Predictions of a model fitted to DFT for real and hypothetical materials (not first-principles results)

Formula & Symmetry & Theory & Remark & Result \\
\hline
junction between In₀.₉₃₇₅Ga₀.₀₆₂₅As and GaAs₀.₀₆₂₅Sb₀.₉₃₇₅, strained to GaAs (110) & - & ML-HSE06+SOC & - & predicted band gap of GaAs₀.₀₆₂₅Sb₀.₉₃₇₅ 0.464 eV \\
Zn2TaMoO6 & P21/m & ML-r2SCAN+U & - & normalized volume derivative of the magnetic moment, (V/M)(dM/dV) 0.14 \\
As₂N & C2 & ML-r2SCAN+rVV10 and r2SCAN & - & intensity of the strongest IR band 89 km/mol \\
Sc₄BeZn₃ & R3̄m & ML-r2SCAN & - & ratio of absorption cross-section to particle volume for a small sphere suspended in water at wavelengths of 400 to 700 nm 16.6 μm²/μm³ \\
In2SnF6 & C2/m & ML-r2SCAN+U+rVV10 shifted to the HSE06 gap & - & static electronic birefringence 0.183 \\
Ta₀.₅₅Sn₀.₂₆Si₀.₁₉Ox glass & - & ML-r2SCAN+rVV10 & a learned potential made the glass & mean nearest-neighbour bond distance 1.937 Å \\
Zr₂VAl₃ & R3̄m & ML-r2SCAN & - & Fermi-level density of states g(E_F) in the presence of SOC 0.312 per eV per atom \\
Ti₂Ru₃Ge₂ & R3m & ML-r2SCAN & - & lattice vibrational free energy at 100 K 34.5 meV atom⁻¹ \\
CsGdCd2H8 & R-3 & ML-r2SCAN+rVV10 & - & hole eff. mass (ab plane) 1.54 m0 \\
Tl₃NpF₇ & P1 & ML-r2SCAN+U & - & predicted direct band gap 2.36 eV \\
La₃MnFe₃Pt₁₅ & P4mm & ML-r2SCAN & - & λ × ρ_0 21.1 ×10⁻¹⁶ Ω m² \\
Mg₁₈Cd₁₇GeS₃₆ & C2 & ML-r2SCANh & - & magnetization M 0.000 μB per atom \\
Hf₈P₃S₂N₃ & R3̄m & ML-r2SCAN & - & predicted band-gap energy (incl. SOC) 0.00 eV \\
RuRh₄Co₅ & P4/mmm & ML-r2SCAN & - & average interband ε₂ between 800 and 2500 nm 67.3 \\
Dy₂CaO₄ & C2/m & ML-r2SCAN & - & electron polaron effective mass 1.33 m0 \\
TiW₂B₄ & Immm & ML-r2SCAN & - & universal anisotropy index (5G_V/G_R + K_V/K_R − 6) 0.144 \\
Ca₂In₂SiMo₂Rh₅ & P2/m & ML-r2SCAN & - & θ_D 313 K \\
SrOs & Pm3̄m & ML-r2SCAN & - & ε_2 at 0.5 eV excluding the intraband (Drude) term 15.1 \\
Cr₂Si₅O₁₆ & P2/c & ML-HSE06 & - & predicted direct band gap 3.10 eV \\
Nb₃Te₂S₆ & P2₁ & ML-r2SCAN & - & cohesive energy (E_coh) 4.74 eV/atom \\
Sr₆Zn₁₂InPd₂Au₄ & I4/mmm & ML-r2SCAN & - & maximum plasma energy ħω_p 4.29 eV \\
Y₄Zn₁₄In₂ReNi₂ & P4̄m2 & ML-r2SCAN & - & maximum plasma energy ħω_p 3.74 eV \\
amorphous Zn40Ga32Si28 oxide & - & ML-r2SCAN+rVV10 & a learned potential made the glass & mean nearest-neighbour bond distance 1.855 Å \\
V₃MoMn₄ & Pmmm & ML-r2SCAN & - & reflectance at the local minimum of the reflection spectrum 47.0 % \\